# Surrogate-model predictions for materials that may not exist (not simulated directly)

Task: estimate the ML-r²SCAN result for MgTi9Be7O26 in P-1.
Answer: B_0 198 GPa

Q: What does ML-r²SCAN+rVV10 give for amorphous H12N6Si82 (density 2.285 g/cm³) (remark: a learned potential made the glass)?
A: The formation energy is 0.15 eV atom⁻¹.